Machine-learned estimates follow: all values approximate what the named method would give, and none is a calculation or measurement. Some random noise has been added.

The ML-DFT-r2SCAN functional places the interfacial dopant segregation energy for substitutional Bi on the Si site at the boundary between SiGe(100) and a film of Ni₃Ge (Cu3Au type) (remark: an idealized interface) at -0.94 eV.
For a pair made of a substitutional Sr impurity at the Si site and a substitutional Ga impurity at the Si site (SrSi–GaSi) in quartz (silicon dioxide) (P3₂21, No. 154), the binding energy for neutral pair from neutral constituents (energy released on pairing) at the ML-DFT-HSE06 level of theory is 1.4 eV.
We consider an overlayer of Al(001) on TaSi₂(0001) (C40 structure) with C at an areal density of 5.1 nm^-2 at the buried interface (remark: not checked against measurements), for which the ML-DFT-r2SCAN relaxed film-substrate work of separation is 2.0 J m-2.
Evaluating the relaxed work of separation for an interface holding Zr at 12.6 atoms per nm² between Pt(001) and WO₃(010) (monoclinic tungsten trioxide structure) (remark: not checked against measurements) with ML-DFT-r2SCAN gives 3.0 J m-2.
Using ML-DFT-r2SCAN, we find that the interfacial dopant segregation energy for a single O interstitial at the Zr₅Ge₃/Si(111) interface (remark: an idealized interface) is about -1.4 eV.
In the case of interstitial O where Cu₂As meets Si(100) (remark: an idealized interface), the interface segregation energy from ML-DFT-r2SCAN is about -0.3 eV.
With the ML-DFT-r2SCAN functional, the segregation energy for P on the Si sublattice in the interfacial region of Nb/SiGe(100) (remark: an idealized interface) works out to about -1.1 eV.
For the full dissociation energy (cost of separating the cluster into a vacancy and individual dopants, all neutral) of a vacancy with three Ge and one Te on neighbouring lattice sites in diamond cubic silicon (Fd-3m, #227), ML-DFT-HSE06 yields about 4.3 eV.
Question: For the Mo_Ge-Coᵢ complex in diamond-cubic Ge (Fd3̄m, cubic), what is the binding energy (> 0 is attractive) for neutral pair from neutral constituents in ML-DFT-HSE06? Answer: 2.0 eV.
System: IrO₂(110) (rutile structure) covered first with H at an areal density of 13.8 nm^-2 and then with Au(001) (remark: not checked against measurements); functional: ML-DFT-r2SCAN; relaxed interfacial work of separation: 0.1 J m-2.
ML-DFT-r2SCAN film-substrate work of separation (including relaxation, with the impurity remaining on the surface where it is more stable) for the Ru(0001)/MoO₂(100) (tugarinovite structure) stack with 1.2e15 atoms/cm² of S between the layers (remark: not checked against measurements): 0.3 J m-2.
If ML-DFT-HSE06 is used for Br_Se–Al_i in 2H-WSe2, the resulting association energy (energy cost of separating the pair) for neutral pair from neutral constituents is 0.5 eV.
